Surrogate-model predictions

With ML-HSE06, we obtain for the complex formed by interstitial Co and a Si-for-Hf substitution in polar orthorhombic hafnium dioxide in Pca2<sub>1</sub>, #29 a binding energy E<sub>b</sub> (positive if bound) for Si<sub>Hf</sub><sup>×</sup> + Co<sub>i</sub><sup>••</sup> -> (Si<sub>Hf</sub>-Co<sub>i</sub>)<sup>••</sup> of 1.17 eV.
Calculations on the complex formed by interstitial H and a Ti-for-Zn substitution in zinc-blende ZnS with ML-estimated HSE06 yield a binding energy E<sub>b</sub> (positive if bound) for Ti<sub>Zn</sub><sup>•</sup> + H<sub>i</sub><sup>•</sup> -> (Ti<sub>Zn</sub>-H<sub>i</sub>)<sup>••</sup> of -0.3 eV.
With estimated HSE06, we obtain for the complex formed by a Zr vacancy and an Al-for-Zr substitution in monoclinic zirconium oxide in P2<sub>1</sub>/c, #14 a binding energy E<sub>b</sub> (positive if bound) for neutral pair from neutral constituents of 1.09 eV.
Calculations on the complex formed by a Mg-for-La substitution and a Be-for-La substitution in rhombohedral lanthanum aluminum oxide in R-3c, #167 with ML-predicted HSE06 yield a binding energy E<sub>b</sub> (positive if bound) for E<sub>F</sub> at midgap of 0.14 eV.
With ML-HSE06, we obtain for interstitial F next to interstitial N in wurtzite GaN in P63mc a binding energy E<sub>b</sub> (positive if bound) for F<sub>i</sub>′ + N<sub>i</sub>′ -> (F<sub>i</sub>-N<sub>i</sub>)′′ of 0.16 eV.
With estimated HSE06, we obtain for the complex formed by a Ga vacancy and a C-for-O substitution in beta-gallia in C2/m, #12 a binding energy E<sub>b</sub> (positive if bound) for C<sub>O</sub><sup>×</sup> + V<sub>Ga</sub>′′′ -> (C<sub>O</sub>-V<sub>Ga</sub>)′′′ of 0.29 eV.
Calculations on the complex formed by interstitial Na and a Be-for-Al substitution in sapphire (aluminium oxide) with surrogate HSE06 yield a binding energy E<sub>b</sub> (positive if bound) for E<sub>F</sub> at midgap of 1.01 eV.
With ML-HSE06, we obtain for the complex formed by interstitial Na and a Li-for-Ga substitution in IGZO in P2/m, #10 (an ordered alloy) a binding energy E<sub>b</sub> (positive if bound) for neutral pair from neutral constituents of 3.09 eV.